Please note that all values here are machine-learned estimates of the indicated method's results, not actual calculations or measurements. Some random noise has been added.

Going by ML-HSE06, the pair binding strength (energy by which the neutral pair lies below its separate neutral constituents) for Na at an interstitial site and one Al atom in an interstitial position in adjacent positions in the SiGe (F-43m) lattice should be 0.86 eV.
For the Ni(001)-on-PtCoO2(01-12) (delafossite structure) interface carrying 0.23 ML of S (remark: not checked against measurements), the work of separation after relaxation at the ML-r2SCAN level of theory is about 1.0 J/m2.
In the ML-r2SCAN description of one F atom in an interstitial position located at the SiGe(110)/RuO2 (rutile type) boundary (remark: an idealized interface), the segregation energy (dopant energy at the best interface site minus that inside the semiconductor) is -1.38 eV.
The neutral binding energy (referenced to the two isolated neutral defects, positive if pairing is favoured) for Hf at an interstitial site immediately neighbouring substitutional Bi on the O site in α-quartz SiO2, according to ML-HSE06, is 4.4 eV.
For the binding energy of a complex of B on the Ge sublattice and Cu occupying one Ge site at nearest-neighbour separation in SiGe, ordered as zinc blende (the real alloy is random) (remark: all defects neutral), ML-HSE06 yields 0.2 eV.
Estimated pair binding energy (energy of the isolated neutral defects minus that of the neutral pair) for one S atom in an interstitial position directly beside the Li-on-Mo substitution in MoS2 (P63/mmc) (ML-HSE06): 1.0 eV.
Our ML-r2SCAN estimate of the relaxed work of separation (cost per unit area of detaching the film, with the impurity on the more favourable face) for Rh(111) on rhombohedral perovskite-type LaAlO3(10-14) with 0.15 ML of C trapped beneath the film (remark: not checked against measurements) is 1.02 J/m2.
The ML-HSE06 value of the binding energy for SiGe containing a single Ge vacancy and Pt occupying one Si site as nearest neighbours (remark: all defects neutral) is 2.38 eV.
According to ML-HSE06, the pair binding energy (neutral charge states, negative if unbound) for substitutional Cd on the Ge site in the first coordination shell of Mn at a site normally held by Ge in SiGe, ordered as zinc blende (the real alloy is random) equals about 0.71 eV.
In the ML-HSE06 description of the nearest-neighbour pair of Pt on the Ge sublattice and Fe occupying one Ge site in SiGe, ordered as zinc blende (the real alloy is random), the defect-pair binding energy (all species neutral, positive for attraction) is 0.37 eV.
[ML-HSE06] The neutral-pair binding energy for the nearest-neighbour pair of Mo at an interstitial site and the Cu_i defect in silicon is about 0.64 eV.
For F at an interstitial site and a single Mo interstitial on neighbouring sites in wurtzite ZnO, the neutral-state binding energy expected from ML-HSE06 is 3.8 eV.
Density functional theory with ML-r2SCAN puts the segregation energy (best interface site versus semiconductor bulk, negative values favour pile-up) for one Zr atom in an interstitial position at the interface between YPb3 and Ge(001) (remark: an idealized interface) at about -2.50 eV.
The entry for an interface holding Si at a coverage of 0.38 ML between Os(0001) and C54-type TiSi2(010) (remark: this method has passed no lab check, and failed one on pairs that react) records the ML-r2SCAN+rVV10 work of separation after relaxation as 3.5 J/m2.
When the interface between Au(111) and Ti-ended 211 MAX-type Ti2SC(0001) containing S at an areal density of 6.5 nm^-2 (remark: not checked against measurements) is treated with ML-r2SCAN, the work of separation (relaxed, with the impurity staying on whichever surface gives the lower energy) is 0.4 J/m².
